Machine-learning estimates, not calculations

At the ML-predicted hybrid DFT (HSE06) level, O on N's site next to Re on Ga's site in wurtzite GaN (P63mc) (remark: shallow levels aren't counted) shows a (+1/0) level relative to the valence band maximum of 2.32 eV.